Rough figures, taken from calculations and perturbed at random

Calculations on Ti at a site normally held by Al with Ga occupying one Al site as its nearest neighbour in alpha-Al2O3 in R-3c with approximate HSE06 yield a thermodynamic +1/0 level above the valence band of 3.53 eV.
With approximate HSE06, we obtain for Al on La's site next to Hf on La's site in hexagonal La2O3 (remark: a level of Hf_La(0) may be missing) a binding energy (positive if they attract) (Al_La(-1) + Hf_La(0) → Al_La–Hf_La(-1)) of 0.74 eV.
Calculations on carbon replacing a gallium atom next to a Zn_Ga substitution in wurtzite GaN in P63mc with approximate HSE06 yield a position of the +1/0 level above the VBM of 0.16 eV.
Calculations on the Ti_Hf-O_i complex in polar orthorhombic HfO2 with approximate HSE06 yield a reaction energy gain for Ti_Hf(0) + O_i(0) → Ti_Hf–O_i(0) of 0.22 eV.
With approximate HSE06, we obtain for the -4 state of Be_B with a neighbouring V_B in BN in F-43m (zinc-blende) (remark: The guest and the vacancy have formal charges of one sign, so they may repel, and be kept together only by the definition) an activation energy for migration (in all three dimensions) of 3.97 eV.
Calculations on F on O's site next to Si on Ga's site in monoclinic Ga2O3 with approximate HSE06 (remark: F_O–Si_Ga(0) has rearranged away from the named sites; at or just beyond a band edge in HSE06) yield a +2/0 level relative to the VBM of 4.08 eV.
Calculations on the Ga_Zr substitutional defect and a vacancy on the O sublattice side by side in monoclinic ZrO2 in P21/c with approximate HSE06 yield an association energy for Ga_Zr(-1) + v_O(0) → Ga_Zr–v_O(-1) of 1.39 eV.
Calculations on La on Zr's site next to W on Hf's site in HfZrO4 in Pc (an ordered alloy) with approximate HSE06 yield a binding energy (Fermi level at mid-gap) of 0.13 eV.
Calculations on a complex of Ga on the As sublattice and an interstitial Li atom at nearest-neighbour separation in zinc-blende GaAs with approximate HSE06 yield a transition level above valence band (0/-1) of 0.69 eV.
With approximate HSE06, we obtain for an empty Si lattice site and one In atom in place of a host Si atom on neighbouring sites in diamond cubic Si in Fd-3m a transition level below conduction band (-1/-2) of 0.06 eV.
Calculations on the 1NN complex of substitutional Se on the P site with the In vacancy in zinc-blende InP in F-43m with approximate HSE06 (remark: Se_P–v_In can rearrange into a lower defect; v_In(0) can rearrange into a lower defect; the host may rearrange around v_In(0); v_In can rearrange into a lower defect) yield a neutral complex dissociation energy of 1.31 eV.
Calculations on interstitially diffusing Ga in the +1 charge state in SiO2 (α-quartz) with approximate r2SCAN yield a migration barrier (along [0 0 1]) of 0.14 eV.